All values below are estimates from a machine-learned model of what the named method would give, not calculations or measurements. Some random noise has been added.

Here the work of adhesion (energy per area to part the interface into relaxed surfaces, leaving the impurity where the energy is lower) for a film of Ag(111) on Ti-ended Ti2SC(0001) (211 MAX structure) with 4.8 C atoms per square nanometre at the interface (remark: not checked against measurements) is given by ML-estimated r2SCAN as 2.0 J/m².
For the Sn(100)/TaN(10-11) (ε-TaN structure) interface with 9.9 O atoms per square nanometre (remark: this method has passed no lab check, and failed one on pairs that react), ML-estimated r2SCAN+rVV10 gives the film-substrate work of separation (including relaxation, with the impurity remaining on the surface where it is more stable) as 0.49 J/m2.
For Au(111) in contact with Pt-ended PtCoO2(0001) (delafossite structure) across an interface containing an amount of Si equivalent to 0.86 ML (remark: this method has passed no lab check, and failed one on pairs that react), the ML-estimated r2SCAN+rVV10 relaxed work of separation (cost per unit area of detaching the film, with the impurity on the more favourable face) is 2.0 J/m2.
We report the ML-estimated r2SCAN+rVV10 work of separation (relaxed separated slabs minus the joined interface, per unit area, with the impurity on its preferred side) for a layer of Cu(001) on a substrate of CoSi(110) (FeSi structure) with 9.2e14 atoms/cm² of Cl sandwiched between them (remark: this method has passed no lab check, and failed one on pairs that react) as about 1.0 J/m².
Checked the ML-estimated r2SCAN+rVV10 film-substrate work of separation (including relaxation, with the impurity remaining on the surface where it is more stable) for a film of Tl(0001) on PtCoO2(11-20) (delafossite structure) with 11.6 atoms/nm² of O at the interface (remark: this method has passed no lab check, and failed one on pairs that react) and got 1.3 J/m2.
Modelling Au(001) on NaCl(110) (rock salt structure) with 4.6 Cl atoms per square nanometre trapped beneath the film (remark: not checked against measurements) with ML-estimated r2SCAN, one finds that the separation energy per unit area (after relaxation, impurity kept on the side that minimizes the energy) is about 0.1 J/m².
ML-estimated r2SCAN+rVV10 puts the relaxed interfacial work of separation for a film of Tl(0001) on C40-type TaSi2(10-11) with B at a dose of 8.1e14 cm^-2 at the interface (remark: this method has passed no lab check, and failed one on pairs that react) at 1.13 J/m2.
The ML-estimated r2SCAN data give the separation energy per unit area (after relaxation, impurity kept on the side that minimizes the energy) for KTaO3(110) (cubic perovskite structure) coated with Ni(111), with 11.2 atoms/nm² of S at the boundary (remark: not checked against measurements) as about 0.02 J/m².
For the Au(111)/Ni2Si(210) (Co2Si structure) boundary decorated with Al impurities at 9.7e14 cm⁻² (remark: not checked against measurements), the relaxed adhesion energy (work per area to split the interface, minimized over which surface keeps the impurity) at the ML-estimated r2SCAN level of theory is 2.3 J/m².
We report the ML-estimated r2SCAN relaxed work of separation (impurity left on the energetically preferred surface) for the CuZn(110)/TaN(001) (rock salt structure) boundary decorated with 12.1 O atoms per square nanometre (remark: not checked against measurements) as 0.6 J/m2.
The ML-estimated r2SCAN functional places the work of separation for Al(001) in contact with ζ-Fe2N-type Mo2C(110) across an interface containing O at 9.2 atoms per nm² (remark: not checked against measurements) at 2.41 J/m².
Next is an overlayer of Li(110) on wurtzite-type AlN(11-20) with a sheet density of 1.1e15 Cl atoms per cm² at the buried interface (remark: this method failed its lab check), where ML-estimated r2SCAN+rVV10 puts the interfacial work of separation at 1.52 J/m².
For an interface holding Cl at 1/2 monolayer coverage between In(101) and CoSi2(110) (fluorite structure) (remark: not checked against measurements), the ML-estimated r2SCAN relaxed film-substrate work of separation is 0.63 J/m².
Estimated work of separation (relaxed, with the impurity staying on whichever surface gives the lower energy) for the Cu(111)/Sc-ended aluminium diboride-type ScB2(0001) interface after the addition of 1.3e15 C atoms per square centimetre (remark: not checked against measurements) (ML-estimated r2SCAN): 2.1 J/m2.
In this work, the work of adhesion (energy per area to part the interface into relaxed surfaces, leaving the impurity where the energy is lower) for Ag(111) deposited over Cl at 6.5 atoms per nm² on Sr-ended SrHfO3(010) (orthorhombic perovskite structure) (remark: not checked against measurements) at the ML-estimated r2SCAN level is 0.64 J/m2.
The relaxed interfacial work of separation that ML-estimated r2SCAN assigns to the Mo(110)/TaN-ended ε-Fe2N-type Ta2N(11-21) stack with N at 2.9 atoms per nm² between the layers (remark: not checked against measurements) is 3.63 J/m2.
Our ML-estimated r2SCAN estimate of the relaxed separation energy per unit area for Ag(111) deposited over an amount of C equivalent to 0.17 ML on VN(001) (rock salt structure) (remark: not checked against measurements) is about 1.02 J/m².
Checked the ML-estimated r2SCAN+rVV10 relaxed work of separation (cost per unit area of detaching the film, with the impurity on the more favourable face) for a film of Co(0001) on SrO-ended cubic perovskite-type SrTiO3(001) with Al at 1/4 monolayer coverage at the interface (remark: this method failed a lab check: a work of adhesion's change between two substrates) and got 2.1 J/m2.
